Properties predicted by machine learning for possibly hypothetical materials (not simulated directly)

formula, functional, remark, electron barrier from the first layer into the second [eV]
"Si0.53125Ge0.46875/Si0.96875Ge0.03125, pseudomorphic on Ge(110)", ML-HSE06+SOC, this method failed a lab check, -0.28